Estimated by a model fitted to DFT

Q: What does ML-r2SCAN+rVV10 give for cubic ZrRh3(100) covered by tetragonal MoSi2(001)?
A: The work of separation per unit area is 5.4 J/m².

Q: What does ML-r2SCAN+rVV10 give for C2/m Sr2Ru3O10(10-1) on Fm-3m Co2MnSi(110)?
A: The work of separation per unit area is 3.09 J/m².

Task: estimate the ML-r2SCAN+rVV10 result for monoclinic SrGa4O7(100) covered by monoclinic Pt3Si(110) (remark: this method failed a lab check: work of separation).
Answer: work of separation per unit area 2.27 J/m²

Task: estimate the ML-r2SCAN+rVV10 result for Pnma SrY2O4(101) on R-3m MgAl2Se4(0001).
Answer: work of separation per unit area 0.26 J/m²

Q: What does ML-r2SCAN+rVV10 give for Ir(001) on B-ended MgB2(10−14) (aluminium diboride structure) (remark: this method has passed no lab check, and failed one on pairs that react)?
A: The interface separation energy is 4.21 J/m².

Task: estimate the ML-r2SCAN+rVV10 result for P-6m2 TaN(10-10) on F-43m CdSe(100) (remark: this method failed a lab check: work of separation).
Answer: work of separation per unit area 0.44 J/m²

Task: estimate the ML-r2SCAN+rVV10 result for Cu(001) bonded to MoC(10−10) (remark: this method has passed no lab check, and failed one on pairs that react).
Answer: interface separation energy 3.77 J/m²

Task: estimate the ML-r2SCAN+rVV10 result for CsCl-type HoHg(100) covered by tetragonal MnGa(001).
Answer: work of separation per unit area 2.76 J/m²

Q: What does ML-r2SCAN+rVV10 give for cubic PbS(110) covered by C15 NdMg2(111) (remark: this method failed a lab check: work of separation)?
A: The work of separation per unit area is 1.87 J/m².

Task: estimate the ML-r2SCAN+rVV10 result for orthorhombic Sc2Te3(001) covered by orthorhombic BaZnF4(010).
Answer: work of separation per unit area 0.72 J/m²

Task: estimate the ML-r2SCAN+rVV10 result for monoclinic Ag2ZnSiO4(010) covered by trigonal ZrTe2(0001) (remark: this method failed a lab check: work of separation).
Answer: work of separation per unit area 0.5 J/m²

Q: What does ML-r2SCAN+rVV10 give for orthorhombic YAlO3(100) covered by rhombohedral Al2O3(01-12)?
A: The work of separation per unit area is 1.4 J/m².

Task: estimate the ML-r2SCAN+rVV10 result for P6/mmm MgB2(10-11) on P63/mmc Nb2GaC(0001).
Answer: work of separation per unit area 4.16 J/m²

Task: estimate the ML-r2SCAN+rVV10 result for orthorhombic PdSe2(001) covered by hexagonal KSnAs(10-10).
Answer: work of separation per unit area 0.65 J/m²

Q: What does ML-r2SCAN+rVV10 give for C49 ZrSi2(021) covered by CrB-type NiB(010)?
A: The work of separation per unit area is 2.88 J/m².

Task: estimate the ML-r2SCAN+rVV10 result for rhombohedral AlF3(0001) covered by orthorhombic KO(111).
Answer: work of separation per unit area 0.52 J/m²

Task: estimate the ML-r2SCAN+rVV10 result for cubic InSb(100) covered by cubic Laves phase HfMo2(111) (remark: this method failed a lab check: work of separation).
Answer: work of separation per unit area 3.15 J/m²

Task: estimate the ML-r2SCAN+rVV10 result for trigonal NiTe2(0001) covered by hexagonal NbSe2(0001).
Answer: work of separation per unit area 0.44 J/m²

Q: What does ML-r2SCAN+rVV10 give for orthorhombic Sr2PdO3(001) covered by orthorhombic Cu3Sn(001) (remark: this method failed a lab check: work of separation)?
A: The work of separation per unit area is 0.7 J/m².

Task: estimate the ML-r2SCAN+rVV10 result for orthorhombic AlInN2(100) [wurtzite (11-20)] covered by cubic YPt3(110) (remark: this method failed a lab check: work of separation).
Answer: work of separation per unit area 2.46 J/m²

Q: What does ML-r2SCAN+rVV10 give for Fm-3m Rh(110) on Pm-3n Nb3Ge(110)?
A: The work of separation per unit area is 5.8 J/m².

Q: What does ML-r2SCAN+rVV10 give for rhombohedral MoS2(0001) covered by oP10-CrB4(100) (remark: this method failed a lab check: work of separation)?
A: The work of separation per unit area is 1.84 J/m².

Task: estimate the ML-r2SCAN+rVV10 result for α-Th(110) covered by tetragonal Ta5Si3(101).
Answer: work of separation per unit area 3.44 J/m²

Task: estimate the ML-r2SCAN+rVV10 result for P41212 Ti5Si4(001) on P63/mmc Zr2InN(0001).
Answer: work of separation per unit area 3.37 J/m²

Task: estimate the ML-r2SCAN+rVV10 result for Pm-3m ScPt3(110) on Im-3m Mo(111).
Answer: work of separation per unit area 5.23 J/m²

Q: What does ML-r2SCAN+rVV10 give for fcc Rh(100) covered by FeB-type ZrGe(001)?
A: The work of separation per unit area is 4.18 J/m².

Task: estimate the ML-r2SCAN+rVV10 result for hexagonal NbSe2(0001) covered by CsCl-type NdHg(111).
Answer: work of separation per unit area 1.91 J/m²

Q: What does ML-r2SCAN+rVV10 give for hexagonal PtSb(10-10) covered by tetragonal Ta4N5(100)?
A: The work of separation per unit area is 1.43 J/m².

Q: What does ML-r2SCAN+rVV10 give for tetragonal SnO2(100) covered by cubic Ni3Ge(100) (remark: this method failed a lab check: work of separation)?
A: The work of separation per unit area is 2.23 J/m².

Q: What does ML-r2SCAN+rVV10 give for rhombohedral InBO3(10-11) covered by hexagonal WS2(0001)?
A: The work of separation per unit area is 0.3 J/m².

Q: What does ML-r2SCAN+rVV10 give for rhombohedral Ge4As2Te7(0001) covered by bcc K(111) (remark: this method failed a lab check: work of separation)?
A: The work of separation per unit area is 0.84 J/m².

Task: estimate the ML-r2SCAN+rVV10 result for tetragonal MnGa(001) covered by cubic YSb(100).
Answer: work of separation per unit area 2.05 J/m²